Machine-learning estimates for possibly hypothetical materials (not simulated directly):

In0.25Al0.125Ga0.625As/In0.4375Al0.1875Ga0.375As on GaAs(001); ML-HSE06 + spin-orbit coupling (remark: this method failed a lab check); VBO (first layer − the second layer) -0.02 eV
Sc3BSe6 (P63/m); ML-r2SCAN+rVV10; formation energy from the elements -1.43 eV/atom
MgCdZn₂Se₄ (I4̄, No. 82); ML-r2SCAN and r2SCAN+rVV10; optical permittivity ε_opt 5.78
a-Al₃₂.₁Zr₆.₆O₆₁.₃; ML-r²SCAN (remark: a learned potential made the glass); DC dielectric constant 11.0
TaNb₂Ga₃O₁₂ (I4₁/amd, No. 141), temperature: 300; ML-r²SCAN; Tr(κ_L)/3 of the isotopically pure material at 300 K (BTE, r2SCAN functional) 6.0 W/m·K
Be₂SnGeP₄ (Cmcm, No. 63), Beᵢ migration, ion charge: 2, path: the easiest; ML-HSE06 on a learned potential's paths; migration energy 0.73 eV
CuPt₃Ge₄(101̄) surface (P2₁/m, No. 11); ML-r²SCAN; electron work function 4.77 eV
Ca₂NiIr₃Si₄ (P4̄m2, No. 115); ML-r2SCAN, quasi-harmonic to first order; r2SCAN-calculated average linear thermal expansivity at T = 300 K 9.1 ×10⁻⁶ K⁻¹
Ag3Sb2AsO9 (P21); ML-r²SCAN; bulk elastic modulus 100 GPa
Si(001)/WC interface, with Pd segregation; ML-r2SCAN with HSE06 band edges (remark: this method failed a lab check); Φ_Bn 0.57 eV
C49-TiSi2 on CdSe(10-10); ML-r²SCAN; interfacial energy γ 0.48 J m-2
a-GeSiTeS (atomic ratio Ge:Si:Te:S = 8:19:48:25); ML-r2SCAN+rVV10 (remark: a learned potential made the glass); Young's modulus E 15.9 GPa
Mg2GaPtRh2 (I-43m), (110) surface; an ML model of the study of adsorption in HSE06 (starting from r2SCAN's structures); E_ads of CO (HSE06) -2.23 eV
K2LaPuS4 (P2/m); ML-r2SCAN+rVV10; electron band mass 12.7 m0
a-Hf₁₃.₇La₁₁.₃Si₁₀.₂O₆₄.₈; ML-r2SCAN+rVV10 (remark: a learned potential made the glass); Young's modulus E 96 GPa
ZrVAu₄ (P6/mmm, No. 191); ML-r²SCAN; electron-phonon resistivity at 300 K 39.9 μΩ-cm
La₃MoC₃(101̄0) surface (P6₃/m, No. 176); ML-r²SCAN; electron work function 2.45 eV
GaN/In₀.₁₈₇₅Al₀.₈₁₂₅N heterojunction, pseudomorphic on Al₀.₅Ga₀.₅N(0001); ML-HSE06 + spin-orbit coupling (remark: this method failed a lab check); CBO (second layer − the first layer) 0.27 eV
Al₃Nb on an amorphous Al₂O₃ substrate, with 4.5 O/nm² at the interface; ML-r²SCAN (remark: a learned potential made the glass; this method failed a lab check); effective gate work function φ_m,eff 3.73 eV
ordered Mg₀.₇₅Zn₀.₂₅S (Cm, No. 8), point defect Va_{S}; ML-HSE (remark: further charges may be stable); (+/0) donor level above the valence band 2.20 eV
AlAsO4 (C2/m), N on O's site; ML-HSE (remark: further charges may be stable); (0/-) acceptor level above the valence band 2.82 eV
Cr₄O₅F₂ (P1, No. 1); ML-r2SCAN+U; predicted energy band gap 2.41 eV
Hf7TiO16 (P1), Dy on Hf's site; ML-r2SCAN with HSE06 band edges (remark: further charges may be stable; 4f levels left out); (0/-) acceptor level above the valence band 0.85 eV
Sr₃SSe₂ (P3̄m1, No. 164); ML-r2SCAN+rVV10; valence-band hole effective mass 0.87 m0
Rh (P6₃/mmc, No. 194), ruthenium dissolved at low concentration; ML-r²SCAN; enthalpy of solution from the pure element 0.02 eV
BaAgGe3 (I4mm); ML-r²SCAN; elastic shear modulus 30.6 GPa
BaCu₂Al₃ (P6/mmm, No. 191); ML-r2SCAN+rVV10; formation energy from the elements -0.22 eV/atom
V₂Ni₉Ge (P4/mmm, No. 123); ML-r²SCAN; predicted energy band gap 0.00 eV
In₀.₄₃₇₅Al₀.₅₆₂₅As₀.₈₇₅P₀.₁₂₅/AlAs heterojunction, pseudomorphic on InAs(001); ML-HSE06 + spin-orbit coupling (remark: this method failed a lab check); CBO (second layer − the first layer) 0.05 eV
a-Al₂₉.₁Zr₅.₈Bi₃.₉O₆₁.₂; ML-r2SCAN+rVV10 (remark: a learned potential made the glass); Young's modulus E 137 GPa
Ca₇ScAs₈IrPd₈ (Pmmm, No. 47); ML-r²SCAN; predicted energy band gap 0.00 eV
Th2BC (Cmcm); ML-r²SCAN; electron-phonon resistivity at 300 K 58 μΩ-cm